Surrogate-model predictions

ML-r2SCAN+rVV10 gives P63/mmc Tm(10-11) on R-3c Ni3C(01-12) a separation work of 4.3 J/m2.

ML-r2SCAN+rVV10 gives TiN(100) with a NbIr(101) overlayer a separation work of 3.2 J/m2.

ML-r2SCAN+rVV10 predicts that Ce(001) deposited on Sn-terminated Ti₂SnC(0001) (211 MAX structure) (remark: this method has passed no lab check, and failed one on pairs that react) has an ideal work of separation (W_sep) of 2.8 J/m2.

ML-r2SCAN+rVV10 gives MgIn₂S₄(100) with a Si₃Ge(110) [diamond structure (100)] overlayer a separation work of 1.6 J/m2.